{"formula": "CdTe₂O₅", "sg": "P2₁/c", "case": "oxygen interstitial (Oᵢ), in the growth regime where the defect forms most readily", "xc": "ML-r²SCAN with HSE06 band edges", "remark": "further charges may be stable", "defect formation energy ΔH_D,q (q = +2, E_F = E_V) [eV]": 0.09}